Machine-learning estimates, not calculations

ML-estimated r2SCAN+rVV10 predicts that a Cs2S3(110)/BaMg2As2(0001) junction has a work of separation (WoS) of 0.3 J/m². ML-estimated r2SCAN+rVV10 predicts that CuPd(110) on V2O5(001) (shcherbinaite structure) (remark: this method failed a lab check: a work of adhesion's change between two substrates) has an interfacial cleavage energy of 0.9 J/m². ML-estimated r2SCAN+rVV10 predicts that a Pt(110)/SrZnF4(112) junction (remark: this method failed a lab check: work of separation) has a work of separation (WoS) of 0.8 J/m². ML-estimated r2SCAN+rVV10 predicts that a SrAg5(11-21)/Pa(101) junction has a work of separation (WoS) of 2.4 J/m². ML-estimated r2SCAN+rVV10 predicts that a Fe(110)/SrSe(100) junction (remark: this method failed a lab check: work of separation) has a work of separation (WoS) of 1 J/m². ML-estimated r2SCAN+rVV10 gives a K2PtS2(001)/Ta3N5(001) junction a work of separation (WoS) of 0.8 J/m². ML-estimated r2SCAN+rVV10 predicts that Fm-3m PtIn2(110) on P4/mmm FePt(100) has a work of separation (WoS) of 3.2 J/m². ML-estimated r2SCAN+rVV10 gives a TiRu(110)/Cs2ZrCl6(110) junction (remark: this method failed a lab check: work of separation) a work of separation (WoS) of 0.5 J/m². ML-estimated r2SCAN+rVV10 predicts that P4/mmm MnIr(110) on I-42m Ag2BaGeS4(100) (remark: this method failed a lab check: work of separation) has a work of separation (WoS) of 1.9 J/m². ML-estimated r2SCAN+rVV10 gives a Mg(0001)/Ir2Si(010) junction a work of separation (WoS) of 3.2 J/m². ML-estimated r2SCAN+rVV10 predicts that P63/mmc VP(10-10) on Cmcm TaB(010) has a work of separation (WoS) of 4.8 J/m². ML-estimated r2SCAN+rVV10 gives the interface between Ba(110) and tetragonal zirconia-structured ZrO2(101) (remark: this method failed a lab check: a work of adhesion's change between two substrates) an interfacial cleavage energy of 1 J/m².